Estimated by a model fitted to DFT

We ran ML-estimated DFT-HSE06 on a substitutional barium impurity at the gallium site adjacent to a substitutional nitrogen impurity at the arsenic site (Ba(Ga)–N(As)) in zinc-blende GaAs [F-43m, No. 216] and found that its complex binding energy for (Ba(Ga)–N(As))⁺¹ formed from Ba(Ga)⁺¹ + N(As)⁰ (energy released on pairing) is 0.98 eV.
When a substitutional iron impurity at the aluminum site adjacent to a substitutional oxygen impurity at the nitrogen site (Fe(Al)–O(N)) in w-AlN is calculated with estimated DFT-HSE06 (remark: shallow levels aren't counted), the transition level ε(0/-2) measured from the VBM is 5.42 eV.
We ran ML-estimated DFT-HSE06 on Be on W's site next to interstitial N in 2H-WS2 [P63/mmc] (remark: shallow levels aren't counted) and found that its transition level ε(-1/-2) measured from the VBM is 0.92 eV.
When a substitutional rhenium impurity at the gallium site adjacent to the oxygen interstitial (Re(Ga)–O(i)) in α-GaN is calculated with ML-DFT-HSE06, the complex binding energy for Fermi energy at the conduction band edge (energy released on pairing) is 0.85 eV.
When a substitutional sodium impurity at the beryllium site adjacent to a beryllium-site vacancy (Na(Be)–V(Be)) in wurtzite BeO is calculated with ML-DFT-HSE06 (remark: shallow levels aren't counted), the transition level ε(+1/0) measured from the VBM is 0.88 eV.
When O on Al's site next to interstitial vanadium (V, which isn't a vacancy) in θ-Al2O3 [C2/m] is calculated with ML-predicted DFT-HSE06 (remark: shallow levels aren't counted), the transition level ε(0/-1) measured from the VBM is 4.4 eV.
We ran ML-estimated DFT-HSE06 on a substitutional carbon impurity at the oxygen site adjacent to a silicon-site vacancy (C(O)–V(Si)) in α-quartz SiO2 and found that its complex binding energy for Fermi energy at mid-gap (energy released on pairing) is 6.77 eV.
When a substitutional sodium impurity at the tungsten site adjacent to the nickel interstitial (Na(W)–Ni(i)) in 2H-WSe2 is calculated with ML-DFT-HSE06, the complex binding energy for (Na(W)–Ni(i))⁻³ formed from Na(W)⁻³ + Ni(i)⁰ (energy released on pairing) is 1.3 eV.
We ran estimated DFT-HSE06 on oxygen on the hafnium site adjacent to a substitutional phosphorus impurity at the hafnium site (O(Hf)–P(Hf)) in m-HfO2 and found that its complex binding energy for Fermi energy at the conduction band edge (energy released on pairing) is -0.38 eV.
When F on O's site next to interstitial Cu in β-Ga2O3 [C2/m] is calculated with surrogate DFT-HSE06 (remark: shallow levels aren't counted), the transition level ε(+3/+2) measured from the VBM is 1.46 eV.
We ran surrogate DFT-HSE06 on a substitutional silicon impurity at the arsenic site adjacent to a substitutional tantalum impurity at the boron site (Si(As)–Ta(B)) in cubic BAs (remark: shallow levels aren't counted) and found that its transition level ε(0/-1) measured from the VBM is 1.8 eV.
We ran ML-DFT-HSE06 on substitutional aluminum adjacent to substitutional platinum (Al(C)–Pt(C)) in C [Fd-3m, No. 227] (remark: shallow levels aren't counted) and found that its transition level ε(-1/-2) measured from the VBM is 4.49 eV.
We ran ML-estimated DFT-HSE06 on Br(i) diffusion in La2O3 [P-3m1, No. 164] (hexagonal, 3+ charge state) and found that its migration barrier is 1.5 eV.
We ran ML-estimated DFT-r2SCAN on vanadium migration by the vacancy mechanism in SiC [P63mc] (4H, on C's site, paired with a vacancy of C, charge +2) and found that its migration barrier is 5.25 eV.
We ran ML-estimated DFT-HSE06 on substitutional bismuth adjacent to substitutional vanadium in diamond-cubic Ge [Fd-3m, No. 227] and found that its complex binding energy for (Bi(Ge)–vanadium(Ge))⁰ formed from Bi(Ge)⁺¹ + vanadium(Ge)⁻¹ (energy released on pairing) is 0.77 eV.
We ran surrogate DFT-HSE06 on Al on Hf's site next to a vacancy of O in HfZrO4 [Pc] (an ordered alloy) and found that its complex binding energy for (Al(Hf)–V(O))⁰ formed from Al(Hf)⁻¹ + V(O)⁺¹ (energy released on pairing) is 0.72 eV.
When Pd migration by the vacancy mechanism in TiN [Fm-3m] (rock-salt, on N's site, paired with a vacancy of N) is calculated with estimated DFT-r2SCAN, the migration barrier is 3.47 eV.
We ran ML-estimated DFT-r2SCAN on F(i) diffusion in AlAs [F-43m, No. 216] (zinc-blende, 1+ charge state) and found that its migration barrier is 1.37 eV.
When zirconium-vacancy-assisted migration of zirconium-site magnesium in ZrO2 [P42/nmc, No. 137] (tetragonal, 6- charge state) is calculated with ML-predicted DFT-r2SCAN, the migration barrier is 2.56 eV.
When a substitutional hafnium impurity at the zinc site adjacent to the lithium interstitial (Hf(Zn)–Li(i)) in sphalerite ZnSe is calculated with ML-estimated DFT-HSE06, the complex binding energy for neutral defects (energy released on pairing) is 0.21 eV.
We ran ML-predicted DFT-HSE06 on a substitutional strontium impurity at the silicon site adjacent to a silicon-site vacancy (Sr(Si)–V(Si)) in beta-Si3N4 [P63/m, No. 176] and found that its complex binding energy for (Sr(Si)–V(Si))⁻⁶ formed from Sr(Si)⁻² + V(Si)⁻⁴ (energy released on pairing) is -1.65 eV.
We ran estimated DFT-HSE06 on substitutional tin adjacent to the manganese interstitial (Sn(Si)–Mn(i)) in diamond cubic Si and found that its complex binding energy for (Sn(Si)–Mn(i))⁰ formed from Sn(Si)⁰ + Mn(i)⁰ (energy released on pairing) is 0.1 eV.
When a substitutional lithium impurity at the scandium site adjacent to a substitutional molybdenum impurity at the scandium site (Li(Sc)–Mo(Sc)) in cubic Sc2O3 [Ia-3, No. 206] is calculated with surrogate DFT-HSE06 (remark: shallow levels aren't counted), the transition level ε(0/-1) measured from the VBM is 3.15 eV.
When Ga(i) diffusion in GeO2 [P42/mnm, No. 136] (rutile, 1+ charge state) is calculated with estimated DFT-r2SCAN, the migration barrier is 0.6 eV.
When H(i) diffusion in TiO2 [I41/amd, No. 141] (anatase, 1- charge state) is calculated with surrogate DFT-r2SCAN, the migration barrier is 0.69 eV.
When Ga on O's site next to Mo on In's site in bixbyite In2O3 [Ia-3] is calculated with ML-DFT-HSE06, the complex binding energy for (Ga(O)–Mo(In))⁺² formed from Ga(O)⁰ + Mo(In)⁺² (energy released on pairing) is 1.96 eV.
When Ga(i) diffusion in CaF2 [Fm-3m, No. 225] (fluorite-type, 1- charge state) is calculated with ML-predicted DFT-r2SCAN, the migration barrier is 0.78 eV.
We ran ML-DFT-r2SCAN on aluminum-vacancy-assisted migration of aluminum-site antimony in Al [Fm-3m, No. 225] (fcc) and found that its migration barrier is 0.91 eV.
When F on O's site next to Na on Ga's site in InGaZnO4 [P2/m] (an ordered alloy) is calculated with ML-estimated DFT-HSE06 (remark: shallow levels aren't counted), the transition level ε(0/-1) measured from the VBM is 0.71 eV.
When Ga on Y's site next to P on O's site in cubic Y2O3 [Ia-3] is calculated with estimated DFT-HSE06, the complex binding energy for (Ga(Y)–P(O))⁺³ formed from Ga(Y)⁰ + P(O)⁺³ (energy released on pairing) is 2.38 eV.
When a substitutional arsenic impurity at the indium site adjacent to a substitutional silicon impurity at the indium site (As(In)–Si(In)) in zinc-blende InP [F-43m, No. 216] is calculated with surrogate DFT-HSE06 (remark: shallow levels aren't counted), the transition level ε(+3/+2) measured from the VBM is 0.31 eV.
We ran estimated DFT-HSE06 on a substitutional magnesium impurity at the lanthanum site adjacent to a substitutional scandium impurity at the aluminum site (Mg(La)–Sc(Al)) in rhombohedral perovskite LaAlO3 and found that its complex binding energy for (Mg(La)–Sc(Al))⁻¹ formed from Mg(La)⁻¹ + Sc(Al)⁰ (energy released on pairing) is 0.27 eV.